# Predictions of a model fitted to DFT for known or invented materials (not calculations)

formula, space group, theory, phonon free energy at 200 K [meV/atom]
ErSc₃B₄O₁₂, "R32, #155", ML-r2SCAN, 90.5
La2CrIn2GeSbO12, P1, ML-r2SCAN+U, 54.0
cesium chromium vanadium oxide CsCrV₂O₇, "P2/c, #13", ML-r2SCAN+U, 61.3
Co2In2O7, I41/amd, ML-r2SCAN, 62.9
LaTbSb2Pd2, Cmmm, ML-r2SCAN, -17.1
cesium erbium zinc telluride CsErZnTe₃, "Cmcm, #63", ML-r2SCAN+rVV10, -24.1
Ni₂Sb₂S₃O₁₆, "Cmc2₁, #36", ML-r2SCAN+U, 80.2
CrPSe₃S, "C2/m, #12", ML-r2SCAN+rVV10, 18.9
strontium vanadium copper oxide SrV₃CuO₉, "Pna2₁, #33", ML-r2SCAN+U, 56.8
La4InN5, I4, ML-r2SCAN, 23.1
TeS₂ (tellurium disulfide), "P2₁, #4", ML-r2SCAN+rVV10, 3.3
silver tin arsenide Ag₄SnAs₁₀, "R3m, #160", ML-r2SCAN, -6.1
LaP₅O₁₂, "R-3m, #166", ML-r2SCAN, 86.1
BaCaBi4, P4/nbm, ML-r2SCAN+rVV10, -36.8
rhodium selenide Rh₁₆Se₇, "I-43m, #217", ML-r2SCAN, 7.6
potassium sodium thallium bromide K₃Na₂TlBr₆, "C2/m, #12", ML-r2SCAN+rVV10, -25.5
Nb2Ru3Sn2, R3m, ML-r2SCAN, 13.3
Co(CH4Sb2S)2(SCSb)2, P-1, ML-r2SCAN+rVV10, 120.5
rubidium lithium copper oxide RbLiCu₂O₃, "P4₂/mnm, #136", ML-r2SCAN, 43.3
CdY₂Ge₆Te₁₀, "Pmn2₁, #31", ML-r2SCAN+rVV10, -18.8
V₂BeO₂F₈, "Cmc2₁, #36", ML-r2SCAN+rVV10, 57.5
zirconium nickel germanide ZrNi₂Ge₂, "P4/nmm, #129", ML-r2SCAN, 13.1
Zn₂Ba₂O₂TeS, "P3m1, #156", ML-r2SCAN, 8.4
lead bismuth oxide PbBi₂O₄, "Pnma, #62", ML-r2SCAN+rVV10, 20.4